* Cs2SrGeTe4 in I-42m: ML-r2SCAN+rVV10 shifted to the HSE06 gap direct absorption coefficient at 589 nm 0 per μm
* Hg1 Mg3 O4 in P-43m, #215: ML-r2SCAN+rVV10 shifted to the HSE06 gap direct absorption coefficient at 589 nm 0 per μm